README: all listed values are machine-learned estimates of what the stated method would give and should not be cited as calculations or measurements. Some random noise has been added.

The surrogate r2SCAN+rVV10 prediction for the work of separation of Bi (0001) on W-terminated WC (0001) with F at 1.29 monolayer coverage trapped beneath the film (remark: this method has passed no lab check, and failed one on pairs that react) is 0.75 J m⁻².
Surrogate r2SCAN+rVV10 predicts the relaxed work of separation (cost per unit area of detaching the film, with the impurity on the more favourable face) for the TiN (001)/CoSi (001) stack with O at a dose of 3.9e14 cm^-2 between the layers (remark: this method has passed no lab check, and failed one on pairs that react) to be 2.10 J m⁻².
Q: What is the surrogate hybrid DFT (HSE06) E_b (> 0 is attractive) for neutral pair from neutral constituents for the oxygen–hydrogen complex (O_Ge–H_Ge) in diamond-cubic germanium? A: 1.7 eV.
The work of separation (relaxed separated slabs minus the joined interface, per unit area, with the impurity on its preferred side) for the Pb (001)/Si-terminated Mo3Si (110) stack with 3.0e14 atoms/cm² of Cl between the layers (remark: not checked against measurements), according to surrogate DFT (r2SCAN), is 0.8 J m⁻².
Note on the Nb (110)/Ta-terminated tungsten carbide-structured TaN (0001) interface after the addition of an amount of H equivalent to 0.38 ML (remark: this method has passed no lab check, and failed one on pairs that react): work of separation (relaxed, with the impurity staying on whichever surface gives the lower energy) with surrogate r2SCAN+rVV10 is 4.3 J m⁻².
For the relaxed work of separation (impurity left on the energetically preferred surface) for the Ca (001)/Hf-terminated HfB2 (0001) interface with 6.4 Cl atoms per square nanometre (remark: not checked against measurements), the surrogate DFT (r2SCAN) value is 1.4 J m⁻².
System: a native S interstitial paired with a native S interstitial in 2H-moly disulfide (No. 194); functional: surrogate hybrid DFT (HSE06); binding energy for neutral pair from neutral constituents (positive if bound): 0.2 eV.
The relaxed work of separation for B-terminated MgB2 (10-14) covered first with 9.7 atoms/nm² of O and then with Cu (111) (remark: this method has passed no lab check, and failed one on pairs that react), according to surrogate r2SCAN+rVV10, is 0.9 J m⁻².
